Surrogate-model predictions

η′-Cu6Sn5(110) on top of fcc Al(100)
functional: ML-estimated r²SCAN+rVV10
work per unit area to separate the interface into two free surfaces: 2.02 J/m²

cubic Pd16S7(110) on top of antiperovskite Sr3BiN(110)
functional: ML-estimated r²SCAN+rVV10
remark: this method failed a lab check: work of separation
work per unit area to separate the interface into two free surfaces: 1.96 J/m²

rock-salt TbAs(100) on top of hexagonal ScB2(0001)
functional: ML-estimated r²SCAN+rVV10
work per unit area to separate the interface into two free surfaces: 2.26 J/m²

cubic DyH2(111) on top of hexagonal NbSi2(10-10)
functional: ML-estimated r²SCAN+rVV10
work per unit area to separate the interface into two free surfaces: 2.27 J/m²

fcc Co(100) on top of L21 Co2MnAl(111)
functional: ML-estimated r²SCAN+rVV10
work per unit area to separate the interface into two free surfaces: 4.98 J/m²

tetragonal Sr4P2O(101) on top of trigonal Ge2As2Te5(0001)
functional: ML-estimated r²SCAN+rVV10
work per unit area to separate the interface into two free surfaces: 0.7 J/m²

CrB-type NiB(010) on top of orthorhombic P(010)
functional: ML-estimated r²SCAN+rVV10
remark: this method failed a lab check: work of separation
work per unit area to separate the interface into two free surfaces: 1.13 J/m²

interface between Ti(0001) and CaTiO3(001) (orthorhombic perovskite type)
functional: ML-estimated r²SCAN+rVV10
remark: this method failed a lab check: a work of adhesion's change between two substrates
reversible work per unit area to separate the interface into two free surfaces: 2.83 J/m²